Estimates, from a fitted model

Columns: ML-estimated photoelectric threshold [eV]; ML-estimated energy gap [eV]; ML-estimated bulk modulus [gigapascals]
Br3Eu, 6.6, 2.45, 23.8
InSiI3Br4, 6.7, 2.55, 11.1
GaI0.6Br2.63 (P63/mcm, #193), 7.5, 3.70, 9.5
Li9O3N, 4.2, 4.03, 67
ZrS1.7Se0.3, 6.8, 1.56, 38.8
FeHSI2O3, 5.9, 2.74, 19.5
Ga0.97Se1.9S0.1 (P-3m1, #164), 6.1, 2.02, 28.8
SrLiP, 3.9, 2.10, 46.4
K3TlP2, 2.7, 0.99, 21.3
C0.92O0.08 (Fd-3m, #227), 5.1, 2.47, 123
P63/mmc GaO, 6.5, 3.44, 79
Ag2.76I0.24PO4, 6.7, 2.52, 75
GaCu3Se3, 5.5, 1.21, 59
SnI1.97Br0.03, 5.8, 2.45, 17.9
K2SiP2, 3.2, 1.96, 24.8
GeH9C4Br3N3, 6.8, 3.65, 10.7
GaBr2.76I0.24, 7.7, 4.00, 10.7
As6Ga4Sr3, 4.4, 0.94, 53
Ta1.5Nb0.5Cu3O8, 7.5, 2.46, 93
Pt0.194Sb0.776S2, 5.7, 1.19, 33.3
RbErGeS4, 5.7, 3.12, 27.6
K0.95Rb0.05Br, 7.3, 7.14, 15.1
K2MgPtBr8, 7.1, 1.89, 14.5
GeH6CBr3N, 6.2, 2.85, 10.8
CdI, 6.1, 2.48, 20.0
Zn0.98Sn1.02N2, 6.0, 1.32, 135